Estimates for ideal, clean interfaces

the P6₃/mmc Hf(101̄1)/P6/mmm TaB₂(101̄1) interface was studied in estimated r2SCAN+rVV10, where its work of interfacial separation equals 4.3 J/m2.